{"compound": "Ba-Al-Pt compound BaAlPt", "space_group": "Imma, No. 74", "method": "ML-DFT (r2SCAN)", "elastic constant (C12) [GPa]": 33}
{"compound": "rhodium iridium indium boride Rh2IrInB", "space_group": "P4/mmm, No. 123", "method": "ML-DFT (r2SCAN)", "elastic constant (C12) [GPa]": 130}
{"compound": "yttrium copper zirconium sulfide YCuZrS4", "space_group": "Imma, No. 74", "method": "ML-r2SCAN+rVV10", "elastic constant (C12) [GPa]": 46}
{"compound": "strontium magnesium telluride Sr2MgTe", "space_group": "Cmcm, No. 63", "method": "ML-DFT (r2SCAN)", "elastic constant (C12) [GPa]": 16}
{"compound": "Rh-Cu-Zn compound Rh4Cu3Zn", "space_group": "C2, No. 5", "method": "ML-DFT (r2SCAN)", "elastic constant (C12) [GPa]": 170}
{"compound": "Al6Ba3Si2O16", "space_group": "C2, No. 5", "method": "ML-r2SCAN+U and HSE06", "elastic constant (C12) [GPa]": 53}
{"compound": "Gd7H9InO9S", "space_group": "P-1, No. 2", "method": "ML-r2SCAN+rVV10", "elastic constant (C12) [GPa]": 54}
{"compound": "cadmium cobalt fluoride CdCo2F6", "space_group": "P-31m, No. 162", "method": "ML-DFT (r2SCAN)", "elastic constant (C12) [GPa]": 91}
{"compound": "La3MgLuS7", "space_group": "P63", "method": "ML-DFT (r2SCAN)", "elastic constant (C12) [GPa]": 37}
{"compound": "NiZnBe3Mn2Li2S10", "space_group": "P6_3/mmc, No. 194", "method": "ML-DFT (r2SCAN)", "elastic constant (C12) [GPa]": 45}
{"compound": "Co3CuAg4Au8", "space_group": "P2/m", "method": "ML-DFT (r2SCAN)", "elastic constant (C12) [GPa]": 116}
{"compound": "TiSc12Mg2HfAs16", "space_group": "P2/m, No. 10", "method": "ML-DFT (r2SCAN)", "elastic constant (C12) [GPa]": 47}
{"compound": "silver aluminum zirconium oxide AgAlZr3O8", "space_group": "Amm2, No. 38", "method": "ML-DFT (r2SCAN)", "elastic constant (C12) [GPa]": 139}
{"compound": "Ag-Bi-Al compound Ag2BiAl", "space_group": "Pmn2_1, No. 31", "method": "ML-DFT (r2SCAN)", "elastic constant (C12) [GPa]": 56}
{"compound": "strontium lanthanum copper sulfide SrLaCuS3", "space_group": "Pnma, No. 62", "method": "ML-DFT (r2SCAN)", "elastic constant (C12) [GPa]": 38}
{"compound": "Sr-Ca-Mg compound SrCa4Mg", "space_group": "P4/mmm, No. 123", "method": "ML-DFT (r2SCAN)", "elastic constant (C12) [GPa]": 9}